README: all listed values are machine-learned estimates of what the stated method would give and should not be cited as calculations or measurements. Some random noise has been added.

Based on ML-HSE06 hybrid DFT, the binding energy Eb (positive if bound) for neutral pair from neutral constituents for Mg on Ge's site next to Mn on Ge's site in diamond-cubic Ge (Fd-3m) is estimated at about 1.11 eV.
Property: stepwise interstitial binding energy; system: the complex formed when a single Ta interstitial joins the BV complex in diamond-cubic Ge (Fd-3m, #227) (remark: all defects neutral); ML-HSE06 hybrid DFT value: 4.4 eV.
The ML-r2SCAN meta-GGA functional places the interfacial work of separation for the Cr(110)/N-ended TaN(11-21) (ε-TaN type) interface with a sheet density of 8.6e14 Cl atoms per cm² (remark: not checked against measurements) at 0.1 J/m².
For the complex binding energy (energy cost of separating the pair) for neutral pair from neutral constituents for a missing Sb atom paired with Co at an interstitial site in zincblende gallium(III) antimonide (F-43m), the ML-HSE06 hybrid DFT value is 2.68 eV.
What does ML-r2SCAN meta-GGA give for the interfacial segregation energy of N on a host lattice site at the interface between Hf3Ge2 and Si(001) (remark: an idealized interface)? about -2.5 eV.
Result for Pd on Ge's site next to Ru on Si's site in zinc-blende SiGe (F-43m, an ordered alloy), ML-HSE06 hybrid DFT level, E_bind for neutral pair from neutral constituents (energy released on pairing): about 0.2 eV.
Evaluating the interfacial work of separation for TiSi2(010) (C49 type) covered first with 13.3 atoms of F per square nanometre and then with Sn(100) (remark: not checked against measurements) with ML-r2SCAN meta-GGA gives 0.4 J/m².
For the relaxed interfacial work of separation for an overlayer of Cu3Au(111) on rhombohedral trifluoride-structured AlF3(10-10) with S at a coverage of 1/2 ML at the buried interface (remark: not checked against measurements), the ML-r2SCAN meta-GGA value is about 0.11 J/m².
The predicted relaxed work of separation for Au(111) deposited over 7.4e14 atoms/cm² of H on FeSi-structured CoSi(110) (remark: not checked against measurements), using ML-r2SCAN meta-GGA, is 1.2 J/m².
ML-r2SCAN+rVV10 work of separation (relaxed, with the impurity staying on whichever surface gives the lower energy) for an interface holding 0.38 ML of B between Pt(111) and fluorite-structured CaF2(111) (remark: this method failed a lab check: a work of adhesion's change between two substrates): 0.6 J/m².
Next is an interface holding 8.5 atoms/nm² of F between Au(111) and rutile-structured OsO2(110) (remark: not checked against measurements), where ML-r2SCAN meta-GGA puts the relaxed film-substrate work of separation at 1.0 J/m².
